formula, symmetry, case, method, remark, result
rhombohedral AgFeO₂ (silver ferrite), R3̄m, "(0001) facet, from the bulk band edges", ML-HSE, -, valence band maximum below the vacuum level 4.57 eV
hexagonal rubidium sodium gadolinium oxide Rb₃NaGd₄O₈, P6₃/mmc, -, "ML-r2SCAN, with HSE06's ε∞", -, low-frequency dielectric constant 15.6
Cu3NbSe2S2, Cmm2, As on S's site, ML-HSE, further charges may be stable, charge-state transition level (0/+1) referenced to the VBM 0.10 eV
"Si–Hf–Li–O glass (21.7 at.% Si, 8.1 at.% Hf, 7 at.% Li and 63.2 at.% O)", -, -, ML-r2SCAN+rVV10, a learned potential made the glass, formation energy -3.07 eV per atom